# Machine-learning estimates for known or invented materials (not simulated directly)

[ML-DFT (r2SCAN)] hexagonal La₂Te₆Ge₃ (P-62m, no. 189): minimum phonon thermal conductivity = 0.36 W/(m K)
[ML-DFT (r2SCAN)] tetragonal Al₂La₅As (I4/mcm, no. 140) (remark: probably metallic, and in good metals electrons carry most of the heat): minimum phonon thermal conductivity = 0.42 W/(m K)